Estimated by a model fitted to DFT

## TiO2(112) [I41/amd] on Sr3GaN3(0001) [P63/m]
ML-estimated r2SCAN+rVV10 results
work of interfacial separation: 0.9 J m⁻²

## Pm-3m FeNi3(100) on Pnma NiGe(011)
ML-estimated r2SCAN+rVV10 results
work of interfacial separation: 3.3 J m⁻²

## PtGe(011) [Pnma] on Ti3SiC2(0001) [P63/mmc]
ML-estimated r2SCAN+rVV10 results
work of interfacial separation: 3.8 J m⁻²

## Cd(0001) [P63/mmc] on PtSn2(111) [Fm-3m]
ML-estimated r2SCAN+rVV10 results
work of interfacial separation: 1 J m⁻²

## P-6m2 WN(0001) on I4122 CdAs2(110)
ML-estimated r2SCAN+rVV10 results
remark: this method failed a lab check: work of separation
work of interfacial separation: 2.3 J m⁻²

## P63/mmc AuSn(10-10) on I4/m Nb5Se4(110)
ML-estimated r2SCAN+rVV10 results
work of interfacial separation: 1 J m⁻²

## HfS2(0001) [P-3m1] on TiO2(110) [P42/mnm]
ML-estimated r2SCAN+rVV10 results
work of interfacial separation: 0.3 J m⁻²

## Fm-3m TaC(100) on Fm-3m Pb(100)
ML-estimated r2SCAN+rVV10 results
work of interfacial separation: 1 J m⁻²